Surrogate-model predictions

ML-r2SCAN+rVV10 run on cubic ZrB12(100)/rhombohedral perovskite LaCuO3(10-14) finished: work of separation = 3.22 J/m²
ML-r2SCAN+rVV10 run on P6/mmm LaZn5(10-10) on P63/mmc TiSe(10-10) finished: work of separation = 1.33 J/m²
ML-r2SCAN+rVV10 run on hexagonal Nb4AlC3(0001)/orthorhombic perovskite SrNbO3(010) finished: work of separation = 2.59 J/m²
ML-r2SCAN+rVV10 run on Ccce AuSn4(010) on R-3m NaLuS2(0001) (remark: this method failed a lab check: work of separation) finished: work of separation = 0.4 J/m²
ML-r2SCAN+rVV10 run on orthorhombic TiSi(110)/trigonal La2O3(01-11) (remark: this method failed a lab check: work of separation) finished: work of separation = 1.35 J/m²
ML-r2SCAN+rVV10 run on hexagonal Ru(10-10)/hexagonal NdGa2(0001) finished: work of separation = 4.18 J/m²
ML-r2SCAN+rVV10 run on Fm-3m Co(100) on I4/mmm Ca4As2O(103) (remark: this method failed a lab check: work of separation) finished: work of separation = 2.17 J/m²
ML-r2SCAN+rVV10 run on β-Ta2N(10-10)/monoclinic Ni3Sn4(100) finished: work of separation = 3.5 J/m²
ML-r2SCAN+rVV10 run on orthorhombic CuSe2(010)/orthorhombic Pd7Se4(010) finished: work of separation = 1.29 J/m²
ML-r2SCAN+rVV10 run on P63mc ZnO(10-10) on P-3m1 CaCd2P2(0001) finished: work of separation = 0.96 J/m²
ML-r2SCAN+rVV10 run on cubic NiAl(111)/hexagonal MoTe2(0001) (remark: this method failed a lab check: work of separation) finished: work of separation = 1.08 J/m²
ML-r2SCAN+rVV10 run on L12-ordered CuAu3(111)/cubic LiBr(110) (remark: this method failed a lab check: work of separation) finished: work of separation = 0.43 J/m²
ML-r2SCAN+rVV10 run on N-ended antiperovskite-type Ti3AlN(001)–CuAu(101) interface (remark: this method has passed no lab check, and failed one on pairs that react) finished: work of separation = 2.47 J/m²
ML-r2SCAN+rVV10 run on Fd-3m LiGa(100) on I41/amd Sn(100) finished: work of separation = 1.26 J/m²
ML-r2SCAN+rVV10 run on rock salt-type NbC(110)–Pt3Sn(111) interface (remark: this method has passed no lab check, and failed one on pairs that react) finished: work of separation = 3.83 J/m²
ML-r2SCAN+rVV10 run on Li(110) on AlN(10−10) (wurtzite structure) (remark: this method failed its lab check) finished: work of separation = 1.65 J/m²